Crystal & System & Functional & Remark & Defect's formation energy in mid-gap, under the growth that favours it [eV] \\
\hline
bismutocolumbite (bismuth niobate) & H interstitial (H$_{\mathrm{i}}$) & an ML model of the study of a defect (r2SCAN, against HSE06's band edges) & further charges may be stable & 0.01 \\